Estimates for ideal, clean interfaces

* bcc Li(100)/tetragonal Mo5Ge3(100): ML-estimated r2SCAN+rVV10 work of separation 2.09 J/m²
* Sb(0001)/orthorhombic perovskite-structured LaInO3(001) stack: ML-estimated r2SCAN+rVV10 (remark: this method failed a lab check: a work of adhesion's change between two substrates) work of separation 0.49 J/m²
* trigonal Sb2Te(0001)/tetragonal TiAlN2(001) [rock salt (100)]: ML-estimated r2SCAN+rVV10 work of separation 1.01 J/m²
* tetragonal Cr5B3(001)/bcc Mo(110): ML-estimated r2SCAN+rVV10 work of separation 6.22 J/m²
* L12 ThRh3(111)/β-Mo2N(001): ML-estimated r2SCAN+rVV10 work of separation 3.4 J/m²
* P42/mnm GeO2(110) on I4/mmm BaO2(001): ML-estimated r2SCAN+rVV10 work of separation 0.65 J/m²
* fcc Cu(110)/monoclinic SrSiO3(10-1): ML-estimated r2SCAN+rVV10 (remark: this method failed a lab check: work of separation) work of separation 0.73 J/m²
* P-6m2 MoC(10-10) on Pm-3m Ca3BiN(110): ML-estimated r2SCAN+rVV10 (remark: this method failed a lab check: work of separation) work of separation 1.33 J/m²
* P42/mnm GeO2(101) on Pnma YAlO3(110): ML-estimated r2SCAN+rVV10 work of separation 2.08 J/m²
* hexagonal TiB2(10-12)/rutile IrO2(100): ML-estimated r2SCAN+rVV10 work of separation 4.28 J/m²
* 1T'-MoTe2(001)/α-GaGeTe(0001): ML-estimated r2SCAN+rVV10 (remark: this method failed a lab check: work of separation) work of separation 0.25 J/m²
* rutile RuO2(101)/orthorhombic CoGe2(110): ML-estimated r2SCAN+rVV10 work of separation 2.37 J/m²
* TaN(10-10) (P-6m2)/bcc Li(110): ML-estimated r2SCAN+rVV10 work of separation 2.12 J/m²
* orthorhombic Co2Si(100)/orthorhombic TlF3(101): ML-estimated r2SCAN+rVV10 (remark: this method failed a lab check: work of separation) work of separation 3.25 J/m²
* orthorhombic NiGe(001)/B2 HoMg(100): ML-estimated r2SCAN+rVV10 work of separation 2.98 J/m²
* Cmcm HfGe2(010) on R-3c PrAlO3(01-12): ML-estimated r2SCAN+rVV10 (remark: this method failed a lab check: work of separation) work of separation 1.59 J/m²